Estimates, from a fitted model

ML-estimated bulk modulus [GPa]:
NbBPt₃ = 250
GaTe₀.₉₅S₀.₀₅ [C2/m] = 32
Sr2Cu2PtSe2O2 = 72
ErRbH₄ = 25
CeFe₀.₀₈Co₀.₉₂In₅ = 77
As₁₄O₅ = 29
Ag₀.₅Li₀.₅IO₃ = 34
Al₂MgTe₄ [I4̄] = 32
NiS₀.₉Se₁.₁ = 80
Ba₀.₉₂Ni₄Sb₂.₃₇Sn₉.₆₃ = 80
Bi24AuO39 = 59
GeCl2 [R-3m] = 19
Co₂LuO₄ [R3̄m] = 190
BSe = 41
KBaAsO₄ = 52
Au0.5Pd0.5Te2 = 52